Estimates for ideal, clean interfaces

cubic ScAl₃(100) on top of tetragonal MnAl(001) was studied in ML-predicted r2SCAN+rVV10, where its ideal work of separation (W_sep) equals 4.14 J/m^2.
Within ML-predicted r2SCAN+rVV10, tetragonal CuMnAs(001) on top of monoclinic YTaO₄(001) (remark: this method failed a lab check: work of separation) is found to have an ideal work of separation (W_sep) of 1.39 J/m^2.
tetragonal CuAu(110) on top of cubic ZrC(100) was studied in ML-predicted r2SCAN+rVV10, where its ideal work of separation (W_sep) equals 2.07 J/m^2.
Within ML-predicted r2SCAN+rVV10, monoclinic TaAs₂(10-1) on top of trigonal Ti₆O(0001) is found to have an ideal work of separation (W_sep) of 3.31 J/m^2.